Learned estimates of DFT results for materials that may not exist (not calculations).

We ran ML-r²SCAN on amorphous Al30Hf10Ni60 (remark: a learned potential made the glass) and found that its average CN is 12.2. When amorphous W41Ca20Hf26Cu13 is calculated with ML-r²SCAN (remark: a learned potential made the glass), the average CN is 12.1.